Estimates for ideal, clean interfaces

ML-estimated r²SCAN+rVV10 gives NiAl(110) in contact with rhenium trioxide-structured ReO3(110) (remark: this method has passed no lab check, and failed one on pairs that react) an interface separation energy of 1.22 J/m2.
ML-estimated r²SCAN+rVV10 gives Pbcn FeAl3Si2(110) with a Pm-3m TiTc(110) overlayer a work of separation per unit area of 4 J/m2.
ML-estimated r²SCAN+rVV10 gives Fm-3m SrF2(110) with a Cmce CoGe2(110) overlayer (remark: this method failed a lab check: work of separation) a work of separation per unit area of 0.54 J/m2.
ML-estimated r²SCAN+rVV10 predicts that P212121 BaSiO3(001) with a R-3m Sb(0001) overlayer (remark: this method failed a lab check: work of separation) has a work of separation per unit area of 0.27 J/m2.
ML-estimated r²SCAN+rVV10 gives I4/m CsAgO(110) on C2/c BiO2(100) a work of separation per unit area of 0.71 J/m2.
ML-estimated r²SCAN+rVV10 gives Pm-3m YB6(110) with a Fm-3m Co(100) overlayer a work of separation per unit area of 3.26 J/m2.
ML-estimated r²SCAN+rVV10 gives Fm-3m NiSi2(110) with a Pa-3 PdSb2(110) overlayer a work of separation per unit area of 1.9 J/m2.
ML-estimated r²SCAN+rVV10 predicts that P-421m BaSe3(101) with a P-6m2 WC(10-10) overlayer (remark: this method failed a lab check: work of separation) has a work of separation per unit area of 0.91 J/m2.
ML-estimated r²SCAN+rVV10 predicts that P213 CoSi(110) with a P-3m1 Ag2F(01-11) overlayer has a work of separation per unit area of 1.9 J/m2.
ML-estimated r²SCAN+rVV10 predicts that Pm-3m TiRe(100) with a P4/mbm Ta3B2(110) overlayer has a work of separation per unit area of 5.88 J/m2.
ML-estimated r²SCAN+rVV10 predicts that Pnma YF3(010) with an I41/amd HfSiO4(101) overlayer has a work of separation per unit area of 0.94 J/m2.
ML-estimated r²SCAN+rVV10 gives I4/mmm TiAl3(101) with an I4/mmm Pt2Si(100) overlayer a work of separation per unit area of 3.6 J/m2.